{"compound": "tetragonal Cl4 I2 Pd1 Rb2", "space_group": "No. 139", "method": "ML-r2SCAN+rVV10", "hole mass [m0]": 0.76}
{"compound": "In2SiTe5", "space_group": "C2", "method": "ML-r2SCAN+rVV10", "hole mass [m0]": 0.63}
{"compound": "Cs2SrPbGe2", "space_group": "Pmc21", "method": "ML-r2SCAN+rVV10", "hole mass [m0]": 0.73}
{"compound": "LaYGeF2", "space_group": "P3m1", "method": "ML-r2SCAN+rVV10", "hole mass [m0]": 1.39}
{"compound": "triclinic C36H26S4", "space_group": "No. 2", "method": "ML-r2SCAN+rVV10", "hole mass [m0]": 3.7}
{"compound": "cubic ZnF2 (zinc(II) fluoride)", "space_group": "No. 225", "method": "ML-DFT-r2SCAN", "hole mass [m0]": 2.41}
{"compound": "trigonal Co1 O6 Te1 Ti1", "space_group": "No. 163", "method": "ML-r2SCAN+U", "hole mass [m0]": 6.0}
{"compound": "monoclinic Br4 Cs1 Mn1 Tl1", "space_group": "No. 11", "method": "ML-r2SCAN+U+rVV10", "hole mass [m0]": 2.18}
{"compound": "trigonal Ag2HPO4 (disilver hydrogen phosphate)", "space_group": "No. 151", "method": "ML-DFT-r2SCAN", "hole mass [m0]": 5.4}
{"compound": "orthorhombic Ac3 B1 Se6", "space_group": "No. 36", "method": "ML-DFT-r2SCAN", "hole mass [m0]": 1.23}
{"compound": "orthorhombic In2 Pb1 S4", "space_group": "No. 63", "method": "ML-DFT-r2SCAN", "hole mass [m0]": 0.79}
{"compound": "cubic Bi1 Ga27 P26", "space_group": "No. 216", "system": "carriers: holes", "method": "ML-HSE06 with spin-orbit coupling where it matters, averaged at 300 K, over all directions", "HSE06 mean hole effective mass mh* [m0]": 0.43}